formula, space group, functional, result
Al₆WO₁₂, "R3̄, No. 148", ML-DFT (r2SCAN), electronic contribution to the dielectric constant 3.87
sodium metathioantimonite, "P2₁/c, No. 14", ML-hybrid DFT (HSE06), electronic contribution to the dielectric constant 6.49
Ba9Ta3GaFe4O24, P21/m, ML-r2SCAN+U and HSE06, electronic contribution to the dielectric constant 4.36
CsNbO₂Br₂, "P2₁/c, No. 14", ML-hybrid DFT (HSE06), electronic contribution to the dielectric constant 3.41
Na₃Sr₂ScO₆, "Fddd, No. 70", ML-DFT (r2SCAN), electronic contribution to the dielectric constant 3.35
Na2Cu3Ge4O12, P-1, ML-r2SCAN and HSE06, electronic contribution to the dielectric constant 3.16
BiSiTe3, P-31m, ML-DFT (r2SCAN), electronic part of the relative permittivity at the r²SCAN level 13.1
K3NaVRuO8, P-1, ML-DFT (r2SCAN), electronic contribution to the dielectric constant 3.66
Ba6RhN2Br3, P63mc, ML-DFT (r2SCAN), electronic contribution to the dielectric constant 6.23
Rh₆VO₄(PO₄)₅, "Amm2, No. 38", ML-DFT (r2SCAN), electronic part of the relative permittivity at the r²SCAN level 5.29
holmium scandium oxide, "P3̄m1, No. 164", ML-DFT (r2SCAN), electronic part of the relative permittivity at the r²SCAN level 4.28
Cd₃SO₂, "P3m1, No. 156", ML-r2SCAN and r2SCAN+rVV10, electronic contribution to the dielectric constant 6.37